Formula  Symmetry  Functional  Conduction-band effective mass [mₑ]
Sn2Mn2F11  P32  ML-r2SCAN+U  0.78
Te6H13InO3  P-1  ML-r2SCAN+rVV10  0.58